# Estimates from a network trained on simulations (not calculations)

monoclinic Sc₅Bi₅Nb₂ intermetallic (space group C2/m, monoclinic) by ML-r²SCAN → interband ε2 (3 eV) 16.8
orthorhombic S1 Sc3 Se3 (space group Pnnm, orthorhombic) by ML-r²SCAN+rVV10 → interband ε2 (3 eV) 6.49
YbRuH3 (space group Pm-3m) by ML-r²SCAN → interband ε2 (3 eV) 6.35
tetragonal HfTiIr₆ intermetallic (space group P4/mmm, tetragonal) by ML-r²SCAN → interband ε2 (3 eV) 30.8
Ba6Ag5Ga (space group Immm) by ML-r²SCAN → interband ε2 (3 eV) 8.4
Mn2Al13 (space group P1) by ML-r²SCAN → interband ε2 (3 eV) 23.6
tetragonal Ca₅Cu₄Pb intermetallic (space group P4/mmm, tetragonal) by ML-r²SCAN → interband ε2 (3 eV) 6.25
orthorhombic Ag1 K1 S2 Te1 Zr1 (space group Cmcm, orthorhombic) by ML-r²SCAN+rVV10 → interband ε2 (3 eV) 7.11
trigonal Mg₇Pt₂Ag intermetallic (space group P3m1, trigonal) by ML-r²SCAN → interband ε2 (3 eV) 6.26
hexagonal As3 C3 Cr2 Rh4 (space group P6₃/mmc, hexagonal) by ML-r²SCAN → interband ε2 (3 eV) 16.5
orthorhombic CaCu₂BeGa intermetallic (space group Imm2, orthorhombic) by ML-r²SCAN → interband ε2 (3 eV) 5.76
orthorhombic MoRh₂Ni intermetallic (space group Pmmn, orthorhombic) by ML-r²SCAN → interband ε2 (3 eV) 31.6
orthorhombic SrY₃Co₄Pt₄ intermetallic (space group Fmm2, orthorhombic) by ML-r²SCAN → interband ε2 (3 eV) 13.3
tetragonal Ti₂ZnPt intermetallic (space group P4/mmm, tetragonal) by ML-r²SCAN → interband ε2 (3 eV) 11.6
cubic As1 S3 Sc4 (space group Pm3̄m, cubic) by ML-r²SCAN → interband ε2 (3 eV) 4.36
Zr2Zn3PdRh3 (space group Im-3m) by ML-r²SCAN → interband ε2 (3 eV) 18.5
trigonal SrZn₆In₄ intermetallic (space group P3̄m1, trigonal) by ML-r²SCAN → interband ε2 (3 eV) 10.3
tetragonal Y₂MgRh₅Al₂ intermetallic (space group P4/mbm, tetragonal) by ML-r²SCAN → interband ε2 (3 eV) 10.0
hexagonal As3 Hf2 Sn1 Y6 Zn12 (space group P6̄m2, hexagonal) by ML-r²SCAN+rVV10 → interband ε2 (3 eV) 15.7
monoclinic Y₃CoAg intermetallic (space group C2/m, monoclinic) by ML-r²SCAN → interband ε2 (3 eV) 10.1
tetragonal ZrTa₂Mn₃ intermetallic (space group P4/mmm, tetragonal) by ML-r²SCAN → interband ε2 (3 eV) 27.9
tetragonal Bi12 Ca1 Rh7 Sn1 Y4 (space group P4/mmm, tetragonal) by ML-r²SCAN → interband ε2 (3 eV) 13.7
monoclinic Pd₄Ga₃Mg₂ intermetallic (space group C2/m, monoclinic) by ML-r²SCAN → interband ε2 (3 eV) 8.7
monoclinic Li1 S2 Sc6 Se3 (space group C2/m, monoclinic) by ML-r²SCAN → interband ε2 (3 eV) 3.31